Properties predicted by machine learning for possibly hypothetical materials:

* Cr$_{2}$Si$_{2}$O$_{7}$ [C2/m]: ML-r²SCAN elastic shear modulus 94 GPa
* Rb$_{2}$LiTe$_{2}$ [P-1]: ML-r2SCAN+rVV10 estimated energy band gap 1.31 eV
* P$_{2}$Te$_{2}$O$_{9}$ [Cc], $\mathrm{Sn_{Te}}$: ML-r2SCAN with HSE06 band edges (remark: further charges may be stable) acceptor level (0/-1) above E$_{v}$ 3.29 eV
* amorphous Si14Ga6Se80: ML-r2SCAN with HSE06's shift (remark: a learned potential made the glass; this method failed a lab check) estimated optical band gap (Tauc) 1.59 eV
* Zr$_{2}$TaRe$_{3}$ [R-3m]: ML-r²SCAN bare plasma frequency ω$_{pl}$ 4.14 eV
* CaTcO$_{3}$ [R3c], calculated at 300 K: ML-r²SCAN phonon thermal conductivity of the isotopically pure crystal 7.8 W/(m·K)
* V$_{3}$In$_{5}$ [P4/mmm]: ML-GGA-PBEsol room-temperature resistivity 58 micro-ohm cm
* amorphous Ta75Sc25 oxide: ML-r²SCAN (remark: a learned potential made the glass) dielectric constant κ (static) 18.9
* CaTiSiO$_{4}$ (010) surface [Pnma]: ML-r²SCAN γ$_{surf}$ 1.05 J/m²
* interface between a-AlLuO$_{3}$ and 1L MoS$_{2}$: ML-r2SCAN with hybrid band edges (remark: a learned potential made the glass; this method failed a lab check) electron injection barrier 2.93 eV
* Lu2Hf2O7 [R3]: ML-r²SCAN electronic contribution to the dielectric constant 4.13
* VS$_{4}$(11-1) grown on MgO$_{2}$H$_{2}$(0001): ML-r2SCAN+rVV10 with HSE06 band edges ΔE$_{v}$ (film relative to the substrate) 0.40 eV
* Hg2Cd2SSe3 [Imm2]: ML-r2SCANh formation energy -0.54 eV/atom
* Fe$_{3}$S$_{2}$P$_{6}$WO$_{24}$ [R3]: ML-r2SCAN+U CBM effective mass 20.4 m0
* Sr$_{4}$Ca$_{2}$Zn$_{3}$Si$_{4}$Ge$_{2}$O$_{21}$ [P-42$_{1}$m]: ML-GW (G₀W₀@r2SCAN) estimated energy band gap 6.55 eV
* Nd4Ni5Ge4O22 [P-1]: ML-r2SCAN+U CBM effective mass 3.2 m0
* In$_{3}$PS$_{3}$ [Pmn2$_{1}$]: ML-TASK estimated energy band gap 2.03 eV
* Ba$_{7}$Ir(BO$_{3}$)$_{6}$ [R-3], $\mathrm{Ba_{Ir}}$, defect formation energy minimized over growth conditions: ML-r2SCAN with HSE06 band edges (remark: further charges may be stable) formation energy for E$_{F}$ in the middle of the band gap 2.74 eV
* WGe2 on Si(001), with segregated Li: ML-r2SCAN with HSE06 band edges (remark: this method failed a lab check) electron injection barrier 0.40 eV
* Sr$_{3}$Sn$_{2}$O$_{7}$ (010) surface [Cc], from the bulk band edges: ML-HSE VBM depth below vacuum 6.03 eV
* amorphous Sb20S30Zr15Ag35: ML-r2SCAN with HSE06's shift (remark: a learned potential made the glass; this method failed a lab check) estimated optical band gap (Tauc) 1.16 eV
* Bi$_{3}$Te$_{4}$ [I-43d]: ML-r²SCAN room-temperature resistivity 160 micro-ohm cm
* KLaMo2O8 [C2/m]: ML-r2SCAN+rVV10 m$_{h}$ 4.1 m0
* amorphous cobalt-niobium alloy (72 at.% Co and 28 at.% Nb): ML-r²SCAN (remark: a learned potential made the glass; the modulus is about 15% above a fully relaxed glass's) E 156 GPa
* β-(In$_{0.125}$Ga$_{0.875}$)$_{2}$O$_{3}$/β-(Al$_{0.75}$Ga$_{0.25}$)$_{2}$O$_{3}$ heterojunction, pseudomorphic on β-Ga$_{2}$O$_{3}$(001): an ML model of a dielectric-dependent hybrid+SOC (remark: this method failed a lab check) ΔE$_{v}$ (first layer relative to the second layer) 0.28 eV
* AgMg(110)/BaF$_{2}$(110) (fluorite structure) interface: ML-r2SCAN+rVV10 (remark: this method failed a lab check) work of separation 0.56 J/m²
* LiNbO3 [P21/c]: ML-r²SCAN electronic contribution to the dielectric constant 4.48
* amorphous zirconium-carbon-hydrogen (35 at.% Zr, 25 at.% C and 40 at.% H, mass density 2.208 g cm⁻³): ML-r2SCAN+rVV10 (remark: a learned potential made the glass) E 154 GPa
* YCrS$_{3}$ [Pnma]: ML-r2SCAN, without spin-orbit coupling, averaged at 300 K, over all directions ⟨m$_{h}$*⟩ 0.87 m0
* Al(001) on La2SiO5(−101) (X1 oxyorthosilicate structure): ML-r2SCAN+rVV10 with HSE06 band edges electron injection barrier 2.15 eV
* TiGeO$_{4}$ [Cm], $\mathrm{Nb_{Ti}}$: ML-DD-RSH-CAM (remark: further charges may be stable) donor level (+1/0) above E$_{v}$ 3.72 eV
* SrSn$_{5}$O$_{11}$ [P2$_{1}$/c], $\mathrm{Sb_{Sn}}$: ML-HSE (remark: further charges may be stable) acceptor level (0/-1) above E$_{v}$ 3.66 eV